Task: estimate the ML-DFT-r2SCAN result for BaNi4P3 [#123].
Answer: estimated band gap 0.00 eV

Q: What does ML-r2SCAN+rVV10 with HSE06 band edges give for a tetragonal Si3Ge (110) [diamond structure (100)]/hexagonal WS2 (0001) junction?
A: The valence offset (film less substrate) is 0.51 eV.

Q: What does ML-r2SCAN with HSE06 band edges give for substitutional indium on the zirconium site (InZr) in CaO8TeZr2 [#65] (remark: further charges may be stable)?
A: The transition level above valence band (0/-1) is 1.11 eV.

Q: What does ML-HSE06 with spin–orbit coupling give for the In0.125Ga0.875P0.75Sb0.25/InGaP (In content 50%) interface (substrate: GaAs(001)) (remark: this method failed a lab check)?
A: The electron barrier from the first layer into the second is -0.15 eV.

Q: What does ML-DFT-r2SCAN give for BaCuF6Hg [#5]?
A: The estimated band gap is 1.50 eV.

Task: estimate the ML-r2SCAN+rVV10 result for melt-quenched amorphous 54.8SiO2·21Al2O3·17.8CaO·6.4B2O3 (remark: a learned potential made the glass).
Answer: density 2.54 g/cm³

Q: What does ML-DD-RSH-CAM give for the nitrogen vacancy (Vac_{N}) in AlMgNO8V3 [#26] (remark: further charges may be stable)?
A: The transition level above valence band (0/-1) is 2.61 eV.

Q: What does ML-DFT-r2SCAN give for a (130)-oriented surface of GeO4Sr2 [#36]?
A: The ionization potential is 4.22 eV.

Q: What does ML-DFT-r2SCAN give for AuIr2Y2Zr [#12]?
A: The plasma frequency is 3.14 eV.

Task: estimate the ML-r2SCAN+rVV10 with HSE06 band edges result for substitutional indium on the cadmium site (InCd) in As3Cd2Ge2P [#5] (remark: further charges may be stable).
Answer: transition level above valence band (+1/0) 0.79 eV

Task: estimate the ML-DFT-r2SCAN result for EuO3Y [#62].
Answer: mean electron mass 19.7 electron masses

Task: estimate the ML-r2SCAN with HSE06's shift result for melt-quenched amorphous As8Sb48Se44 (remark: a learned potential made the glass; this method failed a lab check).
Answer: estimated Tauc gap 0.77 eV

Q: What does ML-DFT-HSE06 give for BaCrP2Rh [#119]?
A: The estimated band gap is 0.00 eV.

Task: estimate the ML-r2SCAN+rVV10 result for I4/mmm Y2BiO2(001) on I-42d MgGeP2(100) (remark: this method failed a lab check).
Answer: work of separation 2.31 J/m²

Task: estimate the ML-DFT-r2SCAN result for Ce2N4SrZn [#63].
Answer: mean lattice thermal conductivity with one isotope of each element at 300 K by the Boltzmann equation in r2SCAN 4.0 W/(m K)

Task: estimate the ML-r2SCAN+rVV10 result for CoAl (110) bonded to LaGaO3 (010) (orthorhombic perovskite type) (remark: this method failed a lab check).
Answer: work of separation 2.34 J/m²

Q: What does ML-DFT-HSE06 give for substitutional arsenic on the oxygen site (AsO) in C9H9NNaO7PS [#2] (remark: further charges may be stable)?
A: The transition level above valence band (+1/0) is 1.48 eV.

Q: What does ML-DFT-HSE06 give for amorphous As72Te28 (remark: a learned potential made the glass)?
A: The estimated gap without tail states is 1.45 eV.

Task: estimate the ML-r2SCAN+rVV10 result for a (102)-oriented surface of Ga2HfN4Zn [#121].
Answer: surface energy 2.05 J/m²

Q: What does ML-DFT-r2SCAN give for Ti10Cr2N5O8 [Cmcm]?
A: The bulk modulus is 224 GPa.

Task: estimate the ML-r2SCAN+rVV10 result for CuZn(110) on MgWO4(−111) (wolframite structure) (remark: this method failed a lab check).
Answer: work of separation 0.62 J/m²

Task: estimate the ML-HSE06 with spin–orbit coupling result for the InGaAs (In content 12.5%)/Al0.25Ga0.75As0.375P0.625 interface (substrate: Al0.9375Ga0.0625As(001)) (remark: this method failed a lab check).
Answer: electron barrier from the first layer into the second 0.32 eV

Q: What does ML-r2SCAN+rVV10, quasi-harmonic to first order give for Rb2CaYbSb2 [P-4m2]?
A: The mean linear thermal expansion at 300 K by r2SCAN is 18.5 10⁻⁶/K.

Q: What does ML-DFT-r2SCAN give for Bi2CuHf3O16Pb4Ti [#14]?
A: The shear modulus is 55 GPa.